Estimates, from a fitted model

VRuP (vanadium ruthenium phosphide)'s ML-estimated thermal conductivity λ is 10.2 W m⁻¹ K⁻¹.
OPSe2Tb's ML-estimated thermal conductivity λ is 4.75 W m⁻¹ K⁻¹.
Y2Zn2O5 (yttrium zinc oxide)'s ML-estimated thermal conductivity λ is 7.8 W m⁻¹ K⁻¹.
Nb2EuS6 (niobium europium sulfide)'s ML-estimated thermal conductivity λ is 3.12 W m⁻¹ K⁻¹.
Ag3NbS3.83Se0.17's ML-estimated thermal conductivity λ is 1.11 W m⁻¹ K⁻¹.
Fe2MnSn0.8Sb0.2's ML-estimated thermal conductivity λ is 14.0 W m⁻¹ K⁻¹.
the K-Ba-Rh compound KBaRh's ML-estimated thermal conductivity λ is 3.37 W m⁻¹ K⁻¹.
Ag4CuDy2Ge6O18's ML-estimated thermal conductivity λ is 10.3 W m⁻¹ K⁻¹.